ML-r2SCAN predicts that a NbPd$_3$Se$_3$Te$_4$(112) slab (space group I$\bar{4}$m2, tetragonal) has an adsorption energy of O by r2SCAN of 0.37 eV.
an ML model of the study of adsorption in HSE06+D4 (starting from r2SCAN+rVV10's structures) predicts that a Pd$_3$Se$_4$Sn(211) slab (space group Pm$\bar{3}$n, cubic) has an adsorption energy of O by HSE06+D4 of 1.67 eV.
ML-RPBE predicts that a Si$_4$Tm$_2$V$_3$(010) slab (space group Pnma, orthorhombic) has an adsorption energy of N by RPBE of -1.21 eV.
ML-r2SCAN gives a strontium(110) slab (space group Im$\bar{3}$m, cubic) an adsorption energy of OH by r2SCAN of -2.50 eV.
ML-RPBE gives a N$_6$Sr$_2$Ta$_3$Ti$_5$(010) slab (space group Pc, monoclinic) an adsorption energy of N by RPBE of -1.75 eV.
ML-RPBE gives the (10-10) surface of Ni2HfGe (space group P63/mmc) an adsorption energy of C by RPBE of 1.96 eV.
ML-r2SCAN gives the (001) surface of V4RhPd4B (space group P1) an adsorption energy of NH3 by r2SCAN of -0.80 eV.
an ML model of the study of adsorption in HSE06+D4 (starting from r2SCAN+rVV10's structures) predicts that an AlCu$_4$Ge$_3$(10$\bar{1}$1) slab (space group R3, rhombohedral) has an adsorption energy of O by HSE06+D4 of -0.12 eV.
an ML model of the study of adsorption in HSE06+D4 (starting from r2SCAN's structures) predicts that a ruthenium aluminide(210) slab (space group Pm$\bar{3}$m, cubic) has an adsorption energy of N by HSE06+D4 of -0.98 eV.
ML-RPBE predicts that the (001) surface of RaP2 (space group P43212) has an adsorption energy of C by RPBE of 3.84 eV.
an ML model of the study of adsorption in HSE06 (starting from r2SCAN's structures) gives a BaO$_{16}$Ta$_6$(101) slab (space group Amm2, orthorhombic) an adsorption energy of CO by HSE06 of -0.56 eV.
ML-RPBE predicts that an AuZn(110) slab (space group Pm$\bar{3}$m, cubic) has an adsorption energy of OH by RPBE of 0.28 eV.